To the reader: each result here is what a machine-learned model estimates the named functional would give, not a calculation or measurement. Some random noise has been added.

The predicted segregation energy (dopant energy at the best interface site minus that inside the semiconductor) for the MnSi/SiGe(001) heterointerface hosting the Bi-on-Si substitution (remark: an idealized interface), using ML-estimated r2SCAN, is -0.6 eV.
Result for the PtGe2/Si(001) heterointerface hosting the Bi-on-Si substitution (remark: an idealized interface), ML-estimated r2SCAN level, interface segregation energy (lowest-energy interface site minus semiconductor bulk site): -1.35 eV.
ML-estimated r2SCAN predicts the dopant segregation energy (best interface site relative to the semiconductor interior, negative if the interface is preferred) for one Ti atom in an interstitial position at the interface between PtSn and Si(110) (remark: an idealized interface) to be about -2.0 eV.
Within the ML-estimated r2SCAN approximation, the solute segregation energy (energy with the dopant at its preferred interface site less that with it in the semiconductor) for Ta at an interstitial site in the interfacial region of IrSi/SiGe(001) (remark: an idealized interface) takes the value -2.4 eV.
The dopant segregation energy (best interface site relative to the semiconductor interior, negative if the interface is preferred) that ML-estimated r2SCAN assigns to Er on Si(110) with the Ni_i defect at the interface (remark: an idealized interface) is about -1.75 eV.
For an extra Al atom between lattice sites at the Si(001) face beneath a layer of Pt2Sn3 (remark: an idealized interface), we find the ML-estimated r2SCAN interfacial segregation energy to be -2.5 eV.
Density functional theory with ML-estimated r2SCAN puts the best-site segregation energy for one P atom in place of a host Si atom at the interface that SiGe(001) forms with TiGe2 (C54) (remark: an idealized interface) at -1.2 eV.
The segregation energy (dopant energy at the best interface site minus that inside the semiconductor) for F at an interstitial site at the interface of Si(001) with an overlayer of amorphous Ba0.8La0.2O1.1 (remark: an idealized interface; a learned potential made the glass), according to ML-estimated r2SCAN, is -3.5 eV.
For the C-on-Ge substitution at the plane of contact between Ag (fcc) and Ge(110) (remark: an idealized interface), the segregation energy (best interface site versus semiconductor bulk, negative values favour pile-up) at the ML-estimated r2SCAN level of theory is -0.3 eV.
With exchange and correlation described by ML-estimated r2SCAN, the interface segregation energy (lowest-energy interface site minus semiconductor bulk site) for the O_i defect at the interface between MoNi3 and Si(110) (remark: an idealized interface) is -0.9 eV.
Applied to an extra Pd atom between lattice sites at the interface of Ge(111) with an overlayer of PtSi (MnP type) (remark: an idealized interface), ML-estimated r2SCAN gives the segregation energy as -1.63 eV.
ML-estimated r2SCAN dopant segregation energy (best interface site relative to the semiconductor interior, negative if the interface is preferred) for the Zr interstitial at the Si(001) face beneath a layer of NbCo2Ga (remark: an idealized interface): about -3.86 eV.
For a system consisting of an interstitial Cr atom where Ni2In3 meets Si(001) (remark: an idealized interface), the ML-estimated r2SCAN segregation energy (best interface site versus semiconductor bulk, negative values favour pile-up) is -1.6 eV.
The ML-estimated r2SCAN segregation energy (final minus initial energy as the dopant leaves the semiconductor interior for the best interface site) for substitutional Mg on the Ge site at an interface site in the Ag/Ge(111) stack (remark: an idealized interface) is about -0.77 eV.
The predicted segregation energy for the LaSe/SiGe(001) heterointerface hosting an extra Na atom between lattice sites (remark: an idealized interface), using ML-estimated r2SCAN, is -1.5 eV.
For the segregation energy (best interface site versus semiconductor bulk, negative values favour pile-up) for C on the Ge sublattice sitting between the ScGe film and the Ge(001) surface (remark: an idealized interface), the ML-estimated r2SCAN value is about -1.39 eV.
Based on ML-estimated r2SCAN, the minimum segregation energy (interface minus semiconductor interior, at the most favourable site) for substitutional Bi on the Si site at the plane of contact between IrGe and SiGe(110) (remark: an idealized interface) is estimated at about -1.6 eV.
Next is an interface between C49-TiSi2 and SiGe(001) containing an extra O atom between lattice sites (remark: an idealized interface), where ML-estimated r2SCAN puts the best-site segregation energy (interface minus semiconductor interior) at -0.9 eV.
